# Approximate values from a learned model for real and hypothetical materials (not simulated directly)

Within ML-r²SCAN+rVV10, Sc6Se5Sb [C2/m] is found to have an energy of formation of -1.72 eV/atom.

Within ML-r²SCAN+U, Na₂Fe₄Se₂I₂O₈F₇ [No. 15] (300 K) is found to have an isotopically pure lattice thermal conductivity of 1.48 W/(m K).

Within ML-HSE06 with spin–orbit coupling, the interface of In₀.₂₅Al₀.₀₆₂₅Ga₀.₆₈₇₅P with AlAs₀.₆₂₅P₀.₃₇₅, strained to GaAs (001) (remark: this method failed a lab check) is found to have an electron barrier from the first layer into the second of -0.29 eV.

Within ML-r²SCAN+rVV10, BiOCl (001) (P4/nmm) on top of CaF₂ (111) (Fm3̄m), fit 2 (remark: this method failed a lab check) is found to have a work of separation of 0.23 J/m².

An antimony atom occupying a tin lattice site in Cu₂MgSnTe₄ [No. 121] (in the growth environment that most promotes this defect) was studied in ML-r²SCAN+rVV10 with HSE06 band edges (remark: further charges may be stable), where its formation energy with Fermi level in mid gap equals 0.78 eV.

amorphous SiO₂/HfO₂ with a mixed-oxide dipole layer (75% Nd, 25% C) was studied in ML-DFT-r2SCAN (remark: a learned potential made the glass; this method failed a lab check; the HfO2 is largely crystalline), where its threshold shift equals -0.532 V.

Within ML-r²SCAN+D3, melt-quenched amorphous Si–As–Te–Se (4 at.% Si, 21 at.% As, 54 at.% Te and 21 at.% Se) (remark: a learned potential made the glass) is found to have a formation energy of 0.05 eV/atom.

Within ML-r²SCAN with HSE06 band edges, a Ta₂AlC/InAlAs₂ (001) Schottky contact (remark: this method failed a lab check) is found to have an electron barrier of 0.38 eV.